| Formula | Method | Specific interface energy γi [J m-2] |
|---|---|---|
| VSi2 on InGaAs2(110) | ML-r2SCAN | 1.6 |
| 4H-SiC(0001) covered by TiRu | ML-r2SCAN | 2.3 |
| ZnO(0001) covered by V | ML-r2SCAN | -2.8 |
| Pt on diamond(111) | ML-r2SCAN | 3.3 |
| Ge(111) covered by OsO₃ | ML-r2SCAN | -1.4 |
| 3C-SiC(110) covered by PdSn₄ | ML-r2SCAN | 2.0 |
| Si(111) covered by IrO₂, with S segregated at the interface | ML-r2SCAN | -5.2 |
| ZnSe(001) covered by Rh | ML-r2SCAN | 1.3 |
| CdZnTe₂(001) covered by PtGa₂ | ML-r2SCAN | 0.7 |
| c-BN(110) covered by Sc₅Sn₃ | ML-r2SCAN | 2.3 |
| c-BN(110) covered by ZrCr₂ | ML-r2SCAN | 2.9 |
| Yb3Ge5 on Si(001), with segregated Bi | ML-r2SCAN | 1.0 |
| 3C-SiC(110) covered by PdCoO₂ | ML-r2SCAN | -2.0 |
| Mo on CdSe(000-1) | ML-r2SCAN | 1.2 |
| N-terminated diamond(001) covered by TiAl₃ | ML-r2SCAN | 1.8 |
| SiGe(110) covered by Pt₃Sn | ML-r2SCAN | -0.9 |
| c-BN(110) covered by PdSn₃ | ML-r2SCAN | 3.5 |
| BeTe(110) covered by NbAu₂ | ML-r2SCAN | 1.2 |
| Ge(111) covered by V₃Pt | ML-r2SCAN | 0.8 |
| InP(110) covered by AuAl₂ | ML-r2SCAN | 0.8 |
| AlN(000-1) covered by Ta₂Se | ML-r2SCAN | 1.6 |
| O-terminated diamond(001) covered by Sc₃RuC₄ | ML-r2SCAN | -4.9 |
| AlP(001) covered by ScAl₃ | ML-r2SCAN | 0.8 |
| YGa2 on 6H-SiC(0001) | ML-r2SCAN | 1.7 |
| InP(001) covered by Mg₂Y | ML-r2SCAN | -1.3 |
| InGaAs₂(001) covered by Al | ML-r2SCAN | 0.6 |
| CdTe(001) covered by Tm | ML-r2SCAN | -1.6 |
| CdZnTe₂(110) covered by TiSi₂ | ML-r2SCAN | 1.2 |
| InAs(110) covered by Ru₂P | ML-r2SCAN | 0.9 |
| ZrNi2Si2 on InAlAs2(001) | ML-r2SCAN | 0.9 |
| c-BN(001) covered by VB₂ | ML-r2SCAN | 4.3 |
| In₂AsP(001) covered by Pb | ML-r2SCAN | 0.5 |